Predictions of a model fitted to DFT for possibly hypothetical materials

Q: What does an ML model of the study of adsorption in HSE06+D4 (starting from r2SCAN's structures) give for the (010) surface of Ba2MnTeO6 [P21/c]?
A: The OH adsorption energy (HSE06+D4) is -0.37 eV.

Q: What does ML-r2SCAN meta-GGA give for triclinic CsRbSc6Bi6(NO2)2F40 [P-1, triclinic]?
A: The estimated E_g is 3.96 eV.

Task: estimate the ML-HSE06 hybrid DFT result for N on O's site in In3PO4 [P63] (remark: further charges may be stable).
Answer: transition level ε(−1/0) measured from the VBM 0.03 eV

Q: What does ML-HSE06 + spin-orbit coupling give for the interface of CdS0.375Se0.5625Te0.0625 with CdSe1−xTex (x = 0.9375), (001) orientation, at the in-plane lattice constant of Zn0.125Cd0.875Te (remark: this method failed a lab check)?
A: The VBO (CdS0.375Se0.5625Te0.0625 − CdSe0.0625Te0.9375) is -0.44 eV.

Task: estimate the ML-DFT (PBEsol) result for Ca2PdInGaP3 [P3m1].
Answer: electrical resistivity at 300 K 59 μΩ-cm

Q: What does ML-r2SCAN+rVV10 give for the interface between Pd(001) and zabuyelite-type Li2CO3(001) (remark: this method failed a lab check)?
A: The work of separation (WoS) is 0.54 J/m².

Q: What does ML-DFT (PBEsol) give for cubic TaV6Sb [Pm-3, cubic]?
A: The bulk modulus is 196 GPa.

Task: estimate the ML-r2SCAN meta-GGA result for a (105)-oriented tetragonal PbSi2O2 surface [I4/mmm, tetragonal].
Answer: work function Φ 4.22 eV

Task: estimate the ML-HSE06 + spin-orbit coupling result for In0.125Ga0.875As/AlAs0.9375P0.0625 on Al0.3125Ga0.6875As(001) (remark: this method failed a lab check).
Answer: VBO (In0.125Ga0.875As − AlAs0.9375P0.0625) 0.67 eV

Task: estimate the ML-r2SCAN meta-GGA result for Ta0.75Zr0.14Al0.11O2.32 glass (remark: a learned potential made the glass).
Answer: dielectric constant κ (static) 17.5

Q: What does ML-r2SCAN meta-GGA give for Al3Sb on top of ZrO2 (remark: a learned potential made the glass; this method failed a lab check)?
A: The EWF is 3.64 eV.

Task: estimate the ML-r2SCAN+U result for a (210)-oriented orthorhombic BMoO3 surface [Pnma, orthorhombic].
Answer: valence band maximum below the vacuum level 5.38 eV

Q: What does ML-r2SCAN+rVV10 give for a neutral Te vacancy defect in monoclinic TaTe3 [P21/m, monoclinic] (Te-rich regime)?
A: The defect formation energy is 1.11 eV.

Task: estimate the ML-r2SCAN meta-GGA result for a (21-30)-oriented hexagonal MgPo surface [P63mc, hexagonal].
Answer: adsorption energy E_ads of S at the r2SCAN level -0.01 eV

Task: estimate the ML-r2SCAN meta-GGA result for orthorhombic GaSCl [Pca21, orthorhombic].
Answer: CBM effective mass 0.47 m_e

Q: What does ML-r2SCAN+rVV10 give for the interface between Sb(0001) and MnP-type PtSi(111) (remark: this method failed a lab check)?
A: The work of separation (WoS) is 1.01 J/m².

Task: estimate the ML-r2SCAN+rVV10 result for HTaWO5F2 [Cm].
Answer: formation enthalpy -2.58 eV atom⁻¹

Q: What does ML-r2SCAN meta-GGA give for calcium boron aluminum oxynitride glass (B/(Ca+B+Al) = 0.45, Al/(Ca+B+Al) = 0.02, N/(N+O) = 0.44) (remark: a learned potential made the glass)?
A: The dielectric constant κ (static) is 11.0.

Q: What does ML-r2SCAN meta-GGA give for the Cs–Ca antisite pair in tetragonal CaCsZr2F11 [I41/a, tetragonal] (charge: 0)?
A: The energy required to interchange two atoms on nearby lattice sites is 2.24 eV.

Task: estimate the ML-r2SCAN+U and HSE06 result for triclinic Mn2GaCrO6 [P1, triclinic].
Answer: high-frequency dielectric constant 5.29

Q: What does ML-r2SCAN meta-GGA give for monoclinic Sr2La2FeTi3SiN7 [P21/m, monoclinic]?
A: The bulk modulus is 120 GPa.

Q: What does ML-r2SCAN+rVV10 give for a (211)-oriented orthorhombic C5H4INO surface [Pna21, orthorhombic]?
A: The valence band maximum below the vacuum level is 5.69 eV.

Q: What does ML-r2SCAN meta-GGA give for orthorhombic Cs2ZnH3F [Immm, orthorhombic]?
A: The valence-band hole effective mass is 1.04 m_e.

Q: What does ML-r2SCAN meta-GGA give for amorphous Si54La26Hf20 oxide (remark: a learned potential made the glass)?
A: The dielectric constant κ (static) is 11.1.

Task: estimate the ML-r2SCAN with HSE06 band edges result for B incorporated on the Sn sublattice in tetragonal Nb2NiRuSn2 [I-42d, tetragonal] (under the most favorable growth conditions for the defect) (remark: further charges may be stable).
Answer: defect formation energy E^f for a mid-gap Fermi level 3.80 eV

Q: What does ML-r2SCAN with HSE06 band edges give for a HfNi2Ga/InP(001) stack (remark: this method failed a lab check)?
A: The n-SBH is 0.25 eV.

Q: What does ML-r2SCAN meta-GGA give for orthorhombic Ca3Zn5Cu8Pt4Pb3 [Pmm2, orthorhombic]?
A: The electrical resistivity at 300 K is 22.3 μΩ-cm.

Task: estimate the ML-r2SCAN+rVV10 with HSE06 band edges result for TiNiSn(110) on an Y6WO12(01-12) substrate.
Answer: VBO (TiNiSn − Y6WO12) 3.24 eV

Task: estimate the ML-HSE06 + spin-orbit coupling result for the interface of InxGa1−xAs (x = 0.25) with GaAs1−xPx (x = 0.875), (001) orientation, at the in-plane lattice constant of InP (remark: this method failed a lab check).
Answer: CBO (GaAs0.125P0.875 − In0.25Ga0.75As) 0.32 eV

Q: What does ML-r2SCAN meta-GGA give for tetragonal Ta2Ir8P [P4/mmm, tetragonal]?
A: The modulus of rigidity is 181 GPa.

Task: estimate the ML-RPBE result for a (101)-oriented tetragonal MgFe2O4 surface [I41/amd, tetragonal].
Answer: RPBE ΔE_ads(*H) -0.92 eV

Q: What does ML-r2SCAN meta-GGA give for a (101)-oriented orthorhombic Ca3AlP3 surface [Pnma, orthorhombic] (from the bulk band edges)?
A: The valence band maximum below the vacuum level is 2.99 eV.